Estimated by a model fitted to DFT

MgTa₂O₆(100)/Na₂PtO₂(001) junction by estimated r²SCAN+rVV10 -> work of separation W_sep 1.41 J m-2
NiSi(111)/NbAs(001) junction by estimated r²SCAN+rVV10 -> work of separation W_sep 4.3 J m-2
CaCO₃(0001)/Al₄CO₄(110) junction by estimated r²SCAN+rVV10 -> work of separation W_sep 1.58 J m-2
cubic GaN(110)/SrSi₆N₈(100) junction by estimated r²SCAN+rVV10 -> work of separation W_sep 1.66 J m-2
I4/mcm Hf2Si(101) on Fm-3m Cu(111) by estimated r²SCAN+rVV10 -> work of separation W_sep 3.21 J m-2
TiAl(001)/CuAl₂(101) junction by estimated r²SCAN+rVV10 -> work of separation W_sep 3.78 J m-2
Ni₃C(10-14)/Rh(100) junction by estimated r²SCAN+rVV10 -> work of separation W_sep 4.37 J m-2
ScNiBi(110)/K₃Sb(10-10) junction by estimated r²SCAN+rVV10 -> work of separation W_sep 0.63 J m-2
Lu(0001)/Mo₂B(001) junction by estimated r²SCAN+rVV10 -> work of separation W_sep 3.83 J m-2
Pm-3m NiAl(110) on P63/mmc Tb(10-11) by estimated r²SCAN+rVV10 -> work of separation W_sep 2.63 J m-2
CaCd₂Sb₂(0001)/GaAs(111)B junction by estimated r²SCAN+rVV10 -> work of separation W_sep 1.13 J m-2
NiB(111)/CuAu(110) junction by estimated r²SCAN+rVV10 -> work of separation W_sep 2.89 J m-2
VH₂(110)/WC(10-10) junction by estimated r²SCAN+rVV10 -> work of separation W_sep 4.32 J m-2
La(001)/CaCO₃(10−14) by estimated r²SCAN+rVV10 (remark: this method failed a lab check: a work of adhesion's change between two substrates) -> work of separation W_sep 0.61 J m-2
ZrOS(100)/NbFeSb(100) junction by estimated r²SCAN+rVV10 -> work of separation W_sep 2.38 J m-2
ErMg(110)/Ni₃C(11-23) junction by estimated r²SCAN+rVV10 -> work of separation W_sep 3.97 J m-2